Task: estimate the ML-r²SCAN+rVV10 result for glassy Hf₀.₅₄Si₀.₂₃Sc₀.₂₃Ox (remark: a learned potential made the glass).
Answer: mass density 6.65 g/cm³

Task: estimate the ML-r²SCAN+rVV10 result for glassy ZrSiNbOx (Zr:Si:Nb = 76:20:4) (remark: a learned potential made the glass).
Answer: mass density 4.84 g/cm³

Task: estimate the ML-r²SCAN+rVV10 result for glassy Ge–Te–S (17 at.% Ge, 33 at.% Te and 50 at.% S) (remark: a learned potential made the glass).
Answer: mass density 3.83 g/cm³

Q: What does ML-r²SCAN+rVV10 give for glassy Y₀.₄₅Sr₀.₃₁La₀.₂₄Ox (remark: a learned potential made the glass)?
A: The mass density is 5.10 g/cm³.

Q: What does ML-r²SCAN+rVV10 give for glassy Al-Si-O-N (cation ratio Al:Si = 57:43, N/(N+O) = 0.05) (remark: a learned potential made the glass)?
A: The mass density is 2.76 g/cm³.

Task: estimate the ML-r²SCAN+rVV10 result for amorphous Al83Hf17 oxide (remark: a learned potential made the glass).
Answer: mass density 4.59 g/cm³

Q: What does ML-r²SCAN+rVV10 give for melt-quenched amorphous Ba–In–Sn (44 at.% Ba, 33 at.% In and 23 at.% Sn) (remark: a learned potential made the glass)?
A: The mass density is 5.30 g/cm³.

Q: What does ML-r²SCAN+rVV10 give for glassy Zn₀.₆₂Hf₀.₂₉In₀.₀₉Ox (remark: a learned potential made the glass)?
A: The mass density is 7.10 g/cm³.